Approximate values from a learned model for real and hypothetical materials (not simulated directly)

With ML-r2SCAN shifted to the HSE06 gap, we obtain for BaPuTeO6 (No. 149) a direct-transition absorption coefficient α(589 nm) of 0.0 per μm.